Estimates for ideal, clean interfaces

LiGa (110) (Fd-3m)/BaBiO3 (10-1) (C2/m) junction; ML-r2SCAN+rVV10 (remark: this method failed a lab check: work of separation); work of interfacial separation: 2.71 J m⁻²
WSi2 (001) (I4/mmm)/W (110) (Im-3m) junction; ML-r2SCAN+rVV10; work of interfacial separation: 4.81 J m⁻²